Properties predicted by machine learning (not simulated directly)

| compound | method | remark | result |
|---|---|---|---|
| SrZr0.5Ti0.5O3/Ba0.5Pb0.5HfO3 on SrZr0.5Hf0.5O3(001) | an ML model of a dielectric-dependent hybrid + SOC | this method failed a lab check | E$_v$(SrZr$_{0.5}$Ti$_{0.5}$O$_3$) - E$_v$(Ba$_{0.5}$Pb$_{0.5}$HfO$_3$) -0.57 eV |
| BiGaO$_3$/AgTa$_{0.25}$Sb$_{0.75}$O$_3$ heterojunction, (001) orientation, at the in-plane lattice constant of BiScO$_3$ | an ML model of a dielectric-dependent hybrid + SOC | this method failed a lab check | E$_v$(BiGaO$_3$) - E$_v$(AgTa$_{0.25}$Sb$_{0.75}$O$_3$) 0.31 eV |
| β-Al$_{0.75}$In$_{0.25}$GaO$_3$/β-(Al$_{0.75}$In$_{0.25}$)$_2$O$_3$ heterojunction, (−201) orientation, at the in-plane lattice constant of β-AlGaO$_3$ | an ML model of a dielectric-dependent hybrid + SOC | this method failed a lab check | E$_v$(β-Al$_{0.75}$In$_{0.25}$GaO$_3$) - E$_v$(β-Al$_{1.5}$In$_{0.5}$O$_3$) 0.08 eV |
| Sr0.5Pb0.5ZrO3/LaSc0.75In0.25O3 on Ba0.5Sr0.5TiO3(001) | an ML model of a dielectric-dependent hybrid + SOC | this method failed a lab check | E$_v$(Sr$_{0.5}$Pb$_{0.5}$ZrO$_3$) - E$_v$(LaSc$_{0.75}$In$_{0.25}$O$_3$) 0.89 eV |
| PbZr0.25Sn0.75O3/LaAl0.5Y0.5O3 on BaSn0.75Ge0.25O3(001) | an ML model of a dielectric-dependent hybrid + SOC | this method failed a lab check | E$_v$(PbZr$_{0.25}$Sn$_{0.75}$O$_3$) - E$_v$(LaAl$_{0.5}$Y$_{0.5}$O$_3$) 0.54 eV |
| PbZrO$_3$/Ba$_{0.5}$Ca$_{0.5}$TiO$_3$ heterojunction, (001) orientation, at the in-plane lattice constant of SrTiO$_3$ | an ML model of a dielectric-dependent hybrid + SOC | this method failed a lab check | E$_v$(PbZrO$_3$) - E$_v$(Ba$_{0.5}$Ca$_{0.5}$TiO$_3$) 0.77 eV |
| Ca$_{0.5}$Pb$_{0.5}$ZrO$_3$/PbSnO$_3$ heterojunction, (001) orientation, at the in-plane lattice constant of Ca$_{0.5}$Pb$_{0.5}$ZrO$_3$ | an ML model of a dielectric-dependent hybrid + SOC | this method failed a lab check | E$_v$(Ca$_{0.5}$Pb$_{0.5}$ZrO$_3$) - E$_v$(PbSnO$_3$) 0.48 eV |
| β-(Al$_{0.75}$In$_{0.25}$)$_2$O$_3$/β-Al$_{0.5}$In$_{0.25}$Ga$_{1.25}$O$_3$ heterojunction, (001) orientation, at the in-plane lattice constant of β-Ga$_2$O$_3$ | an ML model of a dielectric-dependent hybrid + SOC | this method failed a lab check | E$_v$(β-Al$_{1.5}$In$_{0.5}$O$_3$) - E$_v$(β-Al$_{0.5}$In$_{0.25}$Ga$_{1.25}$O$_3$) -0.34 eV |
| AgNbO3/Ba0.5Pb0.5TiO3 on Sr0.5Pb0.5TiO3(001) | an ML model of a dielectric-dependent hybrid + SOC | this method failed a lab check | E$_v$(AgNbO$_3$) - E$_v$(Ba$_{0.5}$Pb$_{0.5}$TiO$_3$) -0.16 eV |
| PbHfO3/SrHfO3 on LaYO3(001) | an ML model of a dielectric-dependent hybrid + SOC | this method failed a lab check | E$_v$(PbHfO$_3$) - E$_v$(SrHfO$_3$) 1.10 eV |
| Ca$_{0.5}$Pb$_{0.5}$GeO$_3$/CaTiO$_3$ heterojunction, (001) orientation, at the in-plane lattice constant of LSAT | an ML model of a dielectric-dependent hybrid + SOC | this method failed a lab check | E$_v$(Ca$_{0.5}$Pb$_{0.5}$GeO$_3$) - E$_v$(CaTiO$_3$) 0.99 eV |
| BaSnO$_3$/KNbO$_3$ heterojunction, (001) orientation, at the in-plane lattice constant of SrTiO$_3$ | an ML model of a dielectric-dependent hybrid + SOC | this method failed a lab check | E$_v$(BaSnO$_3$) - E$_v$(KNbO$_3$) -0.42 eV |